Estimated by a model fitted to DFT

surrogate HSE06 predicts that Ti_i(+4) in GaN (wurtzite) has a migration enthalpy of 1.73 eV.
estimated r2SCAN predicts that diffusing S interstitials with charge +2 in Y3Al5O12 (Ia-3d) (garnet) has a migration barrier of 1.24 eV.
surrogate r2SCAN predicts that La_Ga with a neighbouring V_Ga in the -3 charge state in β-Ga2O3 has a migration barrier of 2.31 eV.
surrogate r2SCAN gives C in interstitial configuration in the 0 charge state in litharge-type SnO a hopping barrier for long-range diffusion of 1.2 eV.
estimated HSE06 predicts that W migration by the interstitial mechanism in TiO2 (P42/mnm) (rutile, charge +2) has a rate-limiting migration barrier of 2 eV.
ML-r2SCAN gives Zn(i) carrying total charge 0 in diamond a migration barrier of 2.17 eV.
estimated r2SCAN gives the interstitial As atom carrying total charge +3 in polar orthorhombic HfO2 an energy barrier for diffusion (excluding formation) of 2.15 eV.
ML-estimated r2SCAN predicts that F in interstitial configuration in Pt (fcc) has a migration barrier of 0.97 eV.
surrogate HSE06 predicts that substitutional Cl on the O sublattice diffusing with a O vacancy carrying total charge +3 in MgO (rock-salt) has a rate-limiting migration barrier of 2.23 eV.
estimated r2SCAN gives Mn(Si) diffusing via V(Si) with charge +1 in silicon a long-range migration barrier of 1.32 eV.
ML-r2SCAN predicts that the Br_Ni-V_Ni pair in NiSi2 (fluorite-type) has an activation energy for migration of 2.77 eV.
ML-estimated r2SCAN gives Mn atom at an interstitial site, q = +2 in ZrO2 (P42/nmc) (tetragonal) a long-range migration barrier of 1.77 eV.
ML-estimated r2SCAN gives substitutional Si on the S sublattice diffusing with a S vacancy in charge state +2 in ZnS (F-43m) (zinc-blende) a migration barrier of 1.75 eV.
surrogate HSE06 gives the +1 state of interstitially diffusing Cr in ZnSe (F-43m) (zinc-blende) a diffusion barrier of 0.43 eV.
surrogate r2SCAN gives Si migration by the vacancy mechanism in GaSb (F-43m) (zinc-blende, on Ga's site, paired with a vacancy of Ga, charge 0) a migration barrier of 1.66 eV.
ML-estimated HSE06 predicts that interstitially diffusing Ti in the 0 charge state in YOF (rhombohedral) has a migration enthalpy of 1.93 eV.
ML-r2SCAN predicts that the 0 state of the Si_Cd–V_Cd complex in CdTe (F-43m) (zinc-blende) has a migration barrier of 1.99 eV.
surrogate HSE06 predicts that sulfur migration by the interstitial mechanism in SnO2 (P42/mnm) (rutile, charge +4) has a hopping barrier for long-range diffusion of 1.71 eV.
ML-estimated r2SCAN predicts that Pt interstitial in charge state 0 in CaF2 (Fm-3m) (fluorite-type) has a diffusion barrier of 1.18 eV.
surrogate r2SCAN gives As migration by the vacancy mechanism in TaC (Fm-3m) (rock-salt, on Ta's site, paired with a vacancy of Ta) a diffusion barrier of 4.48 eV.
surrogate r2SCAN predicts that Ca migration by the vacancy mechanism in Cu (Fm-3m) (fcc, on Cu's site, paired with a vacancy of Cu) has a diffusion barrier of 0.97 eV.
ML-predicted r2SCAN gives the interstitial N atom carrying total charge +1 in Hf0.5Zr0.5O2 in hafnia's polar orthorhombic form, with Hf and Zr in alternate (001) planes a migration barrier of 1.25 eV.
surrogate r2SCAN predicts that vacancy-mediated C_Rh (V_Rh partner) in Rh (fcc) has a rate-limiting migration barrier of 1.28 eV.
ML-HSE06 predicts that C-site Lu with an adjacent C vacancy in the -2 charge state in 3C-SiC has a rate-limiting migration barrier of 4.87 eV.
ML-estimated r2SCAN predicts that vacancy-assisted Ru on N sites (with V_N) in rock-salt TiN has a migration barrier of 3.9 eV.
ML-HSE06 predicts that Ga_i in charge state -1 in orthorhombic Si2N2O has a rate-limiting migration barrier of 0.69 eV.
ML-predicted r2SCAN gives mobile interstitial Cd, q = +2 in InP (F-43m) (zinc-blende) an energy barrier for diffusion (excluding formation) of 0.76 eV.
estimated r2SCAN predicts that interstitial B diffusion in Y2O3 (Ia-3) (bixbyite, charge -1) has a long-range migration barrier of 1.83 eV.
ML-predicted HSE06 predicts that Hf migration by the interstitial mechanism in BAs (F-43m) (zinc-blende, charge 0) has a kinetic barrier to long-range diffusion of 2.61 eV.
ML-r2SCAN gives Mo migration by the interstitial mechanism in ZnO (P63mc) (wurtzite, charge +6) a migration barrier of 1.84 eV.
estimated HSE06 predicts that N substituting P and migrating via a P vacancy with charge +1 in GaP (zinc-blende) has a diffusion barrier of 2.91 eV.
estimated r2SCAN predicts that substitutional S on the F sublattice diffusing with a F vacancy with charge 0 in orthorhombic YF3 has a rate-limiting migration barrier of 0.93 eV.